Estimates from a network trained on simulations for materials that may not exist (not first-principles results):

Crystal & Symmetry & Case & Theory & Migration barrier [eV] \\
\hline
BaWO$_4$ & I4$_1$/a, #88 & Ba interstitial migration, ion charge: 2, path: the easiest & ML-HSE06 on a learned potential's paths & 0.19 \\
ZnInO$_2$ & I$\bar{4}$2d, #122 & Zn diffusion via vacancies, path: the easiest & ML-r²SCAN on a learned potential's paths & 1.15 \\
Cd(NbO)$_2$(AsO$_4$)$_2$ & Fdd2, #43 & Cd diffusion via vacancies, ion charge: 2, path: the easiest & ML-HSE06 on a learned potential's paths & 2.60 \\
TlHoO2 & R-3m & Ho migration by the interstitial mechanism, charge: 3, path: the easiest & ML-HSE06 on a learned potential's paths & 1.61 \\
Eu$_4$OCl$_6$ & P6$_3$mc, #186 & Eu interstitial migration, ion charge: 2, path: the easiest & ML-HSE06 on a learned potential's paths & 1.94 \\
Ca3Zr2O7 & I4/mmm & O migration by the vacancy mechanism, charge: -2, path: the easiest & ML-HSE06 on a learned potential's paths & 0.52 \\
Ag$_2$FeTeSe$_2$S$_2$ & C2, #5 & Ag diffusion via vacancies, ion charge: 1, path: the easiest & ML-r²SCAN on a learned potential's paths & 0.28 \\
FePd4Au & Pmmm & Au migration by the vacancy mechanism, path: the easiest & ML-r²SCAN on a learned potential's paths & 1.16 \\
CdTiO$_3$ & R$\bar{3}$, #148 & O diffusion via vacancies, ion charge: -2, path: the easiest & ML-HSE06 on a learned potential's paths & 0.77 \\
Gd2CrS6 & P212121 & Gd migration by the interstitial mechanism, charge: 3, path: the easiest & ML-HSE06 on a learned potential's paths & 0.88 \\
CaSe2O6 & P21/c & Se migration by the vacancy mechanism, charge: 3, path: the easiest & ML-r²SCAN on a learned potential's paths & 1.40 \\
MgSiO$_3$ & R$\bar{3}$, #148 & Mg interstitial migration, ion charge: 2, path: the easiest & ML-r²SCAN on a learned potential's paths & 2.16 \\